ML-r²SCAN predicts that Ca3Mn2O7 (P21/c) has a m*_pol (electron) of 1.2 m0.

ML-HSE06 gives Sm₃Gd₅O₁₂ (I2₁2₁2₁, No. 24) an electronic polarizability αe of 36 Å³ per formula unit.

ML-r²SCAN gives Ti₅NbCrSb (Pmm2, No. 25) a total magnetic moment per atom of 0.00 μB per atom.

ML-r2SCAN+U gives Ba2VO4 (P21/c) (at 300 K) a frequency at which the normalised accumulated lattice thermal conductivity reaches 90% of 199 cm-1.

ML-r2SCAN+SOC predicts that Au3H5N4NaSi6 (P21/c) has a conduction-band spin-splitting coefficient α of 0.000 eV Å.

ML-r²SCAN predicts that ZrGa₇ (Fm3̄m, No. 225) has a reflectance at a wavelength of 450 nm of 73 %.

ML-r²SCAN gives a K₂PdAs₂(001) slab (Cmcm, No. 63) a predicted electronic band gap of the surface of 0.8 eV.

ML-r²SCAN gives BaLaCo₄AgAu (Cmcm, No. 63) a Debye temperature (ΘD) of 218 K.